Approximate values: calculated results with some random noise added.

Density functional theory with approximate r2SCAN+rVV10 with HSE06 band edges puts the band offset VBM(film) − VBM(substrate) for I-42m Cu2CdGeTe4(103) on P63/mmc MoS2(0001) at 0.81 eV.
Method: approximate r2SCAN with hybrid band edges; property: band offset CBM(insulator) − CBM(semiconductor); structure: amorphous GeₓHf₁₋ₓO₂ (x = 0.6)/GaN (remark: a learned potential made the glass; this method failed a lab check: barrier for electrons); value: 1.12 eV.
If approximate HSE06+SOC is used for In for Si in plane 1 (site 2, with 1 Ti, 3 Ge and 1 Si as neighbours) at a contact of amorphous Ti0.33(Si,Ge)0.67 on Si0.5Ge0.5, sample 3, the resulting dopant segregation energy referenced to the bulk is about -1.40 eV.
Next is 1L-CaFI/1L-MoS₂ (remark: this method failed a lab check: barrier for holes), where approximate r2SCAN+rVV10 with HSE06 band edges puts the band offset VBM(bottom layer) − VBM(top layer) at 0.82 eV.
Question: For vacancy-mediated scandium diffusion on the gallium sublattice in GaN (P6₃mc, hexagonal, wurtzite, q = -3), what is the (0 0 1) in-plane migration barrier in approximate r2SCAN? Answer: about 2.23 eV.
For the As_N-Mn_Ga complex in wurtzite GaN, we find the approximate HSE06 binding energy of the complex ((As_N–Mn_Ga)⁺ formed from As_N⁰ + Mn_Ga⁺, positive = bound) to be about 1.23 eV.
The approximate HSE06 binding energy of the complex ((C_O–N_O)⁺ formed from C_O²⁺ + N_O⁻, positive = bound) for C on O's site next to N on O's site in HfZrO4 (Pc, an ordered alloy) (remark: a level of C_O–N_O may be missing) is 2.0 eV.
Using approximate r2SCAN, we find that the E_rel (lowest found at r = 3.53 Å, q = +1, zero at the nearest pair) for S on O's site next to Sn on Ga's site in β-Ga2O3 (C2/m) is -0.33 eV.
The approximate HSE06 data give the binding energy of the complex ((S_O–Ti_Hf)⁰ formed from S_O⁰ + Ti_Hf⁰, positive = bound) for the S_O-Ti_Hf complex in monoclinic HfO₂ (P2₁/c, monoclinic) as 1.26 eV.
Result for the Ge_C-Cᵢ complex in C (Fd3̄m, cubic), approximate r2SCAN level, ε(0/-) − Ev: about 2.54 eV.
The approximate r2SCAN result for the formation energy of a vacancy of vacancy-mediated tungsten diffusion on the tantalum sublattice in Ta (Im3̄m, cubic, bcc) is about 3.03 eV.
